# Values estimated by a neural network

* amorphous Co83B12Si5: ML-r2SCAN (remark: a learned potential made the glass) ΔEf 0.03 eV per atom